ML-DFT (r2SCAN) gives Ce3Ru2Ga3 (space group C2/m) a plasma frequency of 2.03 eV.
ML-DFT (r2SCAN) gives FeRhGa2 (space group P4/mmm, #123) a plasma frequency of 3.33 eV.
ML-DFT (r2SCAN) gives LiLu2CH3 (space group P6_3/mmc, #194) a plasma frequency of 1.15 eV.
ML-DFT (r2SCAN) predicts that Sc4PdIn (space group Cm, #8) has a plasma frequency of 1.97 eV.
ML-DFT (r2SCAN) predicts that La3TiSn3As7Pd7 (space group Pm, #6) has a plasma frequency of 2.47 eV.
ML-DFT (r2SCAN) gives Zn3CoNi2 (space group P4/mmm, #123) a plasma frequency of 4.62 eV.
ML-DFT (r2SCAN) predicts that Sc4GaGeC2 (space group P-6m2, #187) has a plasma frequency of 4.38 eV.
ML-r2SCAN, from the Fermi surface gives Y2IrIn8 (space group P4/mmm, #123) a mean free-carrier plasma frequency ω_pl of 4.72 eV.
ML-DFT (r2SCAN) predicts that Zr2TiC3 (space group P-3m1, #164) has a plasma frequency of 3.52 eV.
ML-DFT (r2SCAN) predicts that FeNi2 (space group C2/m, #12) has a plasma frequency of 6.40 eV.
ML-DFT (r2SCAN) gives HoMgCd (space group P-62m, #189) a plasma frequency of 3.50 eV.
ML-DFT (r2SCAN) predicts that Y7Fe2Co4Ge3 (space group P4/mmm) has a plasma frequency of 2.11 eV.